A fitted model's guesses for known or invented materials (not calculations):

[an ML model of the study of adsorption in HSE06+D4 (starting from r2SCAN's structures)] Er₂In₂Sn (Immm), (112)-oriented surface: fluorine adsorption energy E_ads at the HSE06-D4 level = -2.53 eV
[ML-RPBE] CaPt₂Ga₂ (I4/mmm), (110)-oriented surface: RPBE ΔE_ads(*H) = -0.18 eV